tetragonal HfO2(100) on cubic Ge(111), coincidence cell 2 was studied in ML-r²SCAN+rVV10 with HSE06 band edges, where its valence offset (film less substrate) equals -4.22 eV. K2MnBr4 (P2_1/m, No. 11) was studied in ML-r²SCAN+U+rVV10, where its mean electron mass equals 0.45 m_e. Within ML-r²SCAN, Cr3Fe3Cu4Te2P12O48 (Cm, No. 8) is found to have a bulk modulus of 99 GPa. C7H4AgBrO3 (P21/c) was studied in ML-HSE, where its predicted band gap equals 3.43 eV. Within ML-r²SCAN+rVV10, Pnnm CuSe2(010) on F-43m NiMnSb(111) (remark: this method failed a lab check) is found to have a work of separation of 2.28 J/m². KYZn2Ag10Pt4 (Imm2, No. 44) was studied in ML-GGA-PBEsol, where its bulk modulus equals 108 GPa. Sr2HfWO6 (P21/c) was studied in ML-r²SCAN+U (remark: without LO-TO splitting), where its top optical phonon equals 811 cm-1. Ag4ZrTe4 (I-42m) was studied in ML-r²SCAN+rVV10 (remark: without LO-TO splitting), where its top optical phonon equals 214 cm-1. amorphous Zr0.9Er0.1Se1.67N0.19 on GaN was studied in ML-r²SCAN with hybrid band edges (remark: a learned potential made the glass; this method failed a lab check; 4f levels left out), where its electron barrier equals 0.69 eV. A (110) slab of Sm3V4BiO16 (I4_1/amd, No. 141) (from the bulk band edges) was studied in ML-r²SCAN (remark: 4f levels left out), where its ionization energy equals 7.77 eV. Within ML-r²SCAN+rVV10, ordered Zn0.25Cd0.75Te (P-3m1, No. 164) is found to have a mean electron mass of 0.122 m_e. ZrRu2 deposited on diamond(111) was studied in ML-r²SCAN with HSE06 band edges (remark: this method failed a lab check), where its electron barrier equals 3.97 eV. KNdO2 (P6_3/mmc, No. 194) was studied in ML-r²SCAN, where its energy of formation equals -2.85 eV/atom. Hg0.1875Zn0.25Cd0.4375Mg0.125Te/ZnCdTe (Zn fraction 0.3125) on CdTe(001) was studied in ML-HSE06 + SOC (remark: this method failed a lab check), where its hole barrier from the first layer into the second equals 0.01 eV. Within ML-r²SCAN, a (01-15) slab of Ti4As3 (R-3m, No. 166) is found to have a surface energy of 1.18 J/m2. Fm-3m Pt(100) on P63/mmc MoTe2(0001) was studied in ML-r²SCAN+rVV10 with HSE06 band edges (remark: this method failed a lab check), where its electron barrier equals 0.57 eV. Within ML-r²SCAN+rVV10 with HSE06 band edges, tetragonal LaCuOSe(102) on orthorhombic Sr2In2O5(100) is found to have a valence offset (film less substrate) of 0.86 eV. Ca2MgGa5 (I4/mmm, No. 139) was studied in ML-r²SCAN, where its energy of formation equals -0.30 eV/atom. amorphous Si12Sb6As82 was studied in an ML model of a learned potential, where its density equals 4.43 g/cm³. Within ML-r²SCAN, the (100) surface of Ta4Ti6Ge5 (I4/mcm) is found to have a work function of 4.01 eV. Within ML-r²SCAN+rVV10 with HSE06 band edges, trigonal PtS2(0001) on tetragonal AlInP2(100) [zincblende (110)], coincidence cell 2 is found to have a valence offset (film less substrate) of 0.10 eV. Within ML-r²SCAN with HSE06 band edges, NiGa deposited on Si(110), with In segregation (remark: this method failed a lab check) is found to have an electron barrier of 0.54 eV. Within ML-r²SCAN+rVV10, a film of cubic CaO(100) on hexagonal CdSe(10-10) (remark: this method failed a lab check) is found to have a work of separation of 0.51 J/m². Ba9YTa2In12 (P6_3mc, No. 186) was studied in ML-GGA-PBEsol, where its shear modulus equals 18.3 GPa. amorphous SiO2/HfO2 with an oxide layer of 75% Li and 25% Sm was studied in ML-r²SCAN (remark: a learned potential made the glass; this method failed a lab check; the HfO2 is largely crystalline), where its threshold shift equals -0.779 V. Within ML-r²SCAN, Ta3Ga2C (P4_132, No. 213) is found to have a plasma frequency of 2.19 eV. A neutral N vacancy in ScZr2C2N (Immm) (N-rich) was studied in ML-r²SCAN, where its defect formation energy equals 3.46 eV. Within ML-r²SCAN+rVV10 with HSE06 band edges, rhombohedral Cs2O(0001) on rhombohedral CsICl2(11-20) is found to have a valence offset (film less substrate) of 2.16 eV. Within ML-r²SCAN, an amorphous SiO2/HfO2 gate stack with PbO_x dipole layer (remark: a learned potential made the glass; this method failed a lab check; the HfO2 is largely crystalline) is found to have a threshold shift of -0.914 V. Within ML-r²SCAN+rVV10, Cd and Mg on each other's sites in MgCd7Te8 (F-43m) (charge: 0) is found to have an energy to exchange two nearby atoms of -0.06 eV. an amorphous SiO2/HfO2 gate stack with 50% Ca–50% Gd oxide dipole layer was studied in ML-r²SCAN (remark: a learned potential made the glass; this method failed a lab check; the HfO2 is largely crystalline), where its threshold shift equals -0.694 V. In0.1875Al0.125Ga0.6875N/AlGaN (Al fraction 0.125) on GaN(10−10) was studied in ML-HSE06 + SOC (remark: this method failed a lab check), where its electron barrier from the first layer into the second equals 0.46 eV.